Estimates, from a fitted model

Table. ML-estimated elastic stiffness constant C12 [GPa].
RbAsO3 is 19.5
Ga₃RuS₂ is 63
Zr₅Co is 80
SrICl is 17.6
Li₀.₉₇Na₀.₀₃ is 10.3
YbVS₄ is 24.3
Al₀.₂Ti₀.₈B₁.₉₇ is 81
YCu₃B is 71
ZnTe₀.₉Se₀.₁ is 42.4
Dy₂Zr₂O₇ is 105
Cu2SnS is 55
Ag₀.₉Cu₀.₁Br is 31.9
FMg3 is 32.5
V2InAu is 102
Cd₄N is 49.1
FeCoGa is 134
Mo₃Sn₅.₈₆Se₁.₁₄ is 66
NdCo₁₀Ti₂ is 116
SbW₃ is 159
Y₀.₁Ho₀.₉B₅.₈₆ is 30.6
BAg is 84
Hf₀.₇Y₀.₃O₁.₉₀₉ is 114
Y₂Ca₂Pd₂O₉ is 95
Tm₂ZnSe₄ is 45.0